Learned estimates of DFT results.

| crystal | space group | case | functional | remark | result |
|---|---|---|---|---|---|
| ZnCoAlO<sub>4</sub> | P4<sub>1</sub>22 | - | ML-r2SCAN+U | - | largest sphere-integrated spin magnetisation 2.05 μB |
| TiSi<sub>2</sub>N<sub>4</sub> | P4<sub>1</sub>22 | V<sub>Ti</sub> defect, in the growth that favours it most | ML-r2SCAN with HSE06 band edges | further charges may be stable | charge-state +2 formation energy (E<sub>F</sub> at the VB maximum) 5.53 eV |
| ScMg<sub>3</sub>Bi<sub>3</sub> | P6<sub>3</sub>/m | - | ML-r2SCAN+rVV10 | - | m<sub>h</sub>* (ab plane) 0.95 mₑ |
| LaY<sub>2</sub>BC | Cmcm | - | ML-r2SCAN meta-GGA | - | real part of the dielectric constant at a wavelength of 633 nm 1.8 |
| Y3Pt | Immm | - | ML-r2SCAN meta-GGA | - | localized surface plasmon resonance quality factor −ε<sub>1</sub>/ε<sub>2</sub> at 633 nm 0.16 |
| N12H20Mn2O2 | C2/m | - | ML-r2SCAN+rVV10 shifted to the HSE06 gap | - | optical birefringence (λ → ∞) 0.173 |
| BiSc<sub>3</sub>Te<sub>2</sub> | Cmcm | - | ML-r2SCAN meta-GGA | - | stiffness matrix element C<sub>13</sub> 45 GPa |
| SrAgSeF | P4/nmm | - | ML-r2SCAN meta-GGA | - | m<sub>h</sub>* (ab plane) 0.67 mₑ |